Approximate values: calculated results with some random noise added.

Evaluating the migration barrier (in all three dimensions) for diffusion of interstitial carbon in α-quartz germanium(IV) oxide (q=+4) (remark: r2SCAN's barrier changed by +0.40 eV from the smaller supercell to the larger, so it may not be converged in the cell's size; In r2SCAN a form with the displaced host atom further from the guest, or the host further rearranged, lies up to 0.3 eV below the lowest compact form) with approximate HSE06 hybrid DFT gives 1.44 eV.
Going by approximate r2SCAN meta-GGA, the migration barrier (in all three dimensions) for N migration by the vacancy mechanism in ZnSe (F-43m, zinc-blende, on Se's site, paired with a vacancy of Se, charge -1) should be 3.27 eV.
Checked the approximate HSE06 hybrid DFT migration barrier (in all three dimensions) for diffusion of interstitial lanthanum in zinc-blende indium monophosphide (q=+3) and got 1.4 eV.
According to approximate r2SCAN meta-GGA, the migration barrier (within the (0 0 1) plane) for Ti migration by the interstitial mechanism in WS2 (P63/mmc, bulk 2H, charge +1, unpaired electrons: 3) equals about 0.86 eV.
For a system consisting of Co migration by the interstitial mechanism in Ga2O3 (C2/m, β-phase, charge +3) (remark: r2SCAN's barrier changed by -0.31 eV from the smaller supercell to the larger, so it may not be converged in the cell's size; At the highest saddle the closed shell isn't the lowest electronic state; If the spin changes on the way, to 4 unpaired electrons, the barrier in r2SCAN in the smaller cell could be as low as 1.05 eV; In r2SCAN, in the smaller cell, this record's own spin lies at only 0.96 eV at the highest saddle of the path with 4 unpaired electrons; If the spin changes on the way, to 2 unpaired electrons, the barrier in r2SCAN could be as low as 0.83 eV; If the spin changes on the way, to 2 unpaired electrons, the barrier in HSE06 could be as low as 0.78 eV; In r2SCAN, in the smaller cell, this record's own spin lies at only 0.80 eV at the highest saddle of the path with 2 unpaired electrons), the approximate HSE06 hybrid DFT migration barrier (along [0 1 0]) is 1.9 eV.
According to approximate r2SCAN meta-GGA, the migration barrier (along [0 1 0]) for v_Al-mediated Ca_Al diffusion in θ-aluminum(III) oxide (q=-4) (remark: r2SCAN's barrier changed by +0.33 eV from the smaller supercell to the larger, so it may not be converged in the cell's size) equals about 3.0 eV.
Going by approximate HSE06 hybrid DFT, the migration barrier (along [0 1 0]) for diffusion of interstitial helium in β-gallium sesquioxide (q=0) should be about 0.39 eV.
The approximate r2SCAN meta-GGA data give the migration barrier (in all three dimensions) for diffusion of interstitial vanadium in bixbyite diindium trioxide (q=+3, unpaired electrons: 2) as about 1.40 eV.
Here the migration barrier (within the (0 0 1) plane) for v_La-mediated Sn_La diffusion in hexagonal lanthanum sesquioxide (q=-2) is given by approximate HSE06 hybrid DFT as about 1.37 eV.
For a system consisting of Se migration by the vacancy mechanism in ZnS (F-43m, zinc-blende, on S's site, paired with a vacancy of S, charge +2), the approximate HSE06 hybrid DFT migration barrier (in all three dimensions) is 1.80 eV.
Q: What is the approximate HSE06 hybrid DFT migration barrier (within the (0 0 1) plane) for v_La-mediated Y_La diffusion in hexagonal lanthanum sesquioxide (q=-3)? A: about 1.88 eV.
What does approximate HSE06 hybrid DFT give for the migration barrier (in all three dimensions) of In migration by the vacancy mechanism in GaSb (F-43m, zinc-blende, on Ga's site, paired with a vacancy of Ga, charge -3)? about 2.2 eV.
For diffusion of interstitial tin in cuprite red copper oxide (q=0) (remark: The lowest form's or the saddle's largest moves, in the smaller cell and then in HSE06, add up to over 0.8 Å, so HSE06's value is less sure), the approximate r2SCAN meta-GGA migration barrier (in all three dimensions) is about 0.76 eV.
The migration barrier (in all three dimensions) for Re migration by the vacancy mechanism in Ag (Fm-3m, fcc, on Ag's site, paired with a vacancy of Ag) (remark: The lowest form has the vacancy as far from the guest as the definition allows, so they may repel, and be kept together only by the definition), according to approximate r2SCAN meta-GGA, is about 1.35 eV.
With approximate r2SCAN meta-GGA, the migration barrier (in all three dimensions) for diffusion of interstitial molybdenum in diamond-cubic germanium (q=+1, unpaired electrons: 1) (remark: The search reached its limit of time before it had tried every likely hop, so a lower path is likelier than usual; The program warned of excitonic_instability at the lowest form or on the highest hop, so an electronic state may not be the lowest; If the spin changes on the way, to 3 unpaired electrons, the barrier in r2SCAN could be as low as 0.68 eV; If the spin changes on the way, to 5 unpaired electrons, the barrier in r2SCAN in the smaller cell could be as low as 0.83 eV) is about 0.93 eV.
The approximate r2SCAN meta-GGA prediction for the migration barrier (within the (0 0 1) plane) of diffusion of interstitial iron in ordered zinc-blende In0.5Ga0.5As (q=+1, unpaired electrons: 3) (remark: The search reached its limit of time before it had tried every likely hop, so a lower path is likelier than usual) is 0.73 eV.
With exchange and correlation described by approximate HSE06 hybrid DFT, the migration barrier (within the (0 0 1) plane) for v_N-mediated S_N diffusion in wurtzite aluminium nitride (q=+2) (remark: The guest and the vacancy have formal charges of one sign, so they may repel, and be kept together only by the definition) is 5.11 eV.
